Approximate values from a learned model for materials that may not exist (not simulated directly)

With an ML model of the study of a defect (r2SCAN, against HSE06's band edges, with one trapped carrier's self-interaction removed), we obtain for interstitial Zn in TaON (P21/c) (remark: further charges may be stable) an E_form (mid-gap Fermi level, growth conditions favoring the defect) of 1.84 eV.